* Sn$_{4}$Ga$_{3}$ [R-3m, no. 166]: ML-r²SCAN plasmonic quality factor −ε$_{1}$/ε$_{2}$ at 633 nm 2.18
* ordered Mg$_{0.2}$Cd$_{0.8}$S [I-4, no. 82], Ni$_\text{Mg}$ defect, at the chemical potential limit most favorable to the defect: ML-r2SCAN+rVV10 with HSE06 band edges (remark: further charges may be stable) formation energy in the 0 charge state with the Fermi level at the valence band maximum 0.49 eV
* C$_{5}$H$_{9}$Cl$_{2}$O$_{8}$Ce [C222$_{1}$, no. 20]: ML-r2SCAN+rVV10 B/G 2.74
* MnRuHf2O5N [P31m]: ML-r2SCAN+U E-modulus 182 GPa
* In$_{0.1875}$Al$_{0.25}$Ga$_{0.5625}$As$_{0.375}$P$_{0.625}$/GaSb on a (110) Al$_{0.8125}$Ga$_{0.1875}$As substrate: ML-HSE06+SOC predicted E$_{g}$(GaSb) 0.448 eV
* AgTi$_{5}$Lu$_{2}$N$_{6}$ [R-3m, no. 166]: ML-r²SCAN width of the hyperbolic frequency range 0.000 eV
* YGe$_{2}$ [Cmcm, no. 63]: ML-r²SCAN worst-axis resistivity scaling figure of merit ρ$_{0}$ × λ 33.7 ×10⁻¹⁶ Ω m²
* InCu$_{5}$S$_{2}$ [Cmmm, no. 65]: ML-r²SCAN largest local moment 0.185 Bohr magnetons